Estimates for ideal, clean interfaces

TaS₃(10-1)/CoAl(110) interface by ML-r2SCAN+rVV10 → work of interfacial separation 1.17 J/m^2
Ce(001) on B-ended MgB2(10−14) (aluminium diboride structure) by ML-r2SCAN+rVV10 (remark: this method has passed no lab check, and failed one on pairs that react) → work of separation (WoS) 2.65 J/m^2
LuMg(111)/Mo(111) interface by ML-r2SCAN+rVV10 → work of interfacial separation 3.57 J/m^2
Nb₂Se(100)/CrB(021) interface by ML-r2SCAN+rVV10 → work of interfacial separation 3.49 J/m^2
Mo-terminated CuAl2-structured Mo₂B(001)–Cd(0001) interface by ML-r2SCAN+rVV10 (remark: this method has passed no lab check, and failed one on pairs that react) → work of separation (WoS) 2.66 J/m^2
SrGeTeO₆(0001)/ZnSiO₃(100) interface by ML-r2SCAN+rVV10 → work of interfacial separation 1.83 J/m^2
Ag₂F(01-11)/SrZnO₂(100) interface by ML-r2SCAN+rVV10 (remark: this method failed a lab check: work of separation) → work of interfacial separation 0.85 J/m^2
Rh(111)/YPt₂(100) interface by ML-r2SCAN+rVV10 → work of interfacial separation 3.65 J/m^2